Machine-learning estimates for possibly hypothetical materials (not calculations):

- PtAg2 (space group P42/mmc), Pt and Ag on each other's sites, charge: 0: ML-r²SCAN site-exchange energy for two neighboring atoms 0.4 eV
- BPt3 (space group #59), Pt_B + B_Pt antisite pair, charge: 0: ML-r²SCAN site-exchange energy for two neighboring atoms 2.2 eV